Estimated by a model fitted to DFT

Formula, Method, Remark, W_sep [J/m²]
TiSi₂ (010) (Cmcm)/tetragonal Ga₂AsP (001) [zincblende (100)] junction, surrogate r²SCAN+rVV10, this method failed a lab check: work of separation, 1.98